formula & symmetry & theory & remark & result \\
\hline
X1-LSO & - & ML-r2SCAN meta-GGA & - & electronic permittivity 3.49 \\
amorphous Ta$_{2}$O$_{5}$-MgO-SiO$_{2}$ (molar ratio 44.9:39.1:15.9) & - & ML-r2SCAN with HSE06's shift & a learned potential made the glass; this method failed a lab check & predicted Tauc gap 4.88 eV \\
ordered Hf$_{0.5}$Ti$_{0.5}$NiPdRu & Cmcm & ML-DFT (PBEsol) & - & bulk modulus 225 GPa \\
Hf$_{2}$TiN$_{4}$ & R$\bar{3}$m & ML-r2SCAN meta-GGA & - & formation energy -1.69 eV per atom \\